# Predictions of a model fitted to DFT for possibly hypothetical materials (not simulated directly)

[ML-r2SCAN] ZrTi3Co4 (P4/mmm): B0 = 154 GPa